Task: estimate the ML-r²SCAN+rVV10 result for non-crystalline Hf0.43Al0.34Ta0.23O1.945 (remark: a learned potential made the glass).
Answer: material density 7.43 g/cc

Task: estimate the ML-r²SCAN+rVV10 result for non-crystalline Ga0.08In0.07Ge0.19Si0.66 (remark: a learned potential made the glass).
Answer: material density 4.23 g/cc

Task: estimate the ML-r²SCAN+rVV10 result for amorphous Co81Sc19 oxide (remark: a learned potential made the glass).
Answer: material density 5.23 g/cc

Q: What does ML-r²SCAN+rVV10 give for non-crystalline Al0.56Hf0.24Si0.2O1.72 (remark: a learned potential made the glass)?
A: The material density is 4.76 g/cc.

Task: estimate the ML-r²SCAN+rVV10 result for non-crystalline AlSiBOxNy (Al:Si:B = 62:21:17, O:N = 93:7) (remark: a learned potential made the glass).
Answer: material density 2.78 g/cc

Task: estimate the ML-r²SCAN+rVV10 result for non-crystalline Al0.46Zr0.28La0.21Nb0.05O1.69 (remark: a learned potential made the glass).
Answer: material density 4.77 g/cc

Q: What does ML-r²SCAN+rVV10 give for non-crystalline Si0.46Al0.27B0.27O1.73 (remark: a learned potential made the glass)?
A: The material density is 2.25 g/cc.

Task: estimate the ML-r²SCAN+rVV10 result for amorphous Ni42Hf30La28 oxide (remark: a learned potential made the glass).
Answer: material density 7.31 g/cc